ML estimates for real and hypothetical materials:

When a calcium-on-zinc antisite in trigonal CaZn2As2 in P-3m1, #164 (growth conditions most conducive to defect formation) is calculated with ML-r2SCAN+rVV10 with HSE06 band edges (remark: further charges may be stable), the formation energy in the 0 charge state with the Fermi level at the valence band maximum is 1.2 eV.